According to ML-DFT-r2SCAN, SmOF in P4/nmm has a static εr of 13.4. At the ML-DFT-r2SCAN level, a (201)-oriented Fe2ReTi surface in P4/mmm shows an E_ads of OH (r2SCAN) of -1.80 eV. According to ML-r²SCAN+rVV10, a-Ge–Sb–Se (41 at.% Ge, 13 at.% Sb and 46 at.% Se) (remark: a learned potential made the glass) has a formation energy of -0.09 eV/atom. According to ML-r²SCAN+rVV10, MgSe(100) [Fm-3m] with a La3TaO7(100) [Cmcm] overlayer (remark: this method failed a lab check) has an interfacial work of separation of 0.73 J/m2.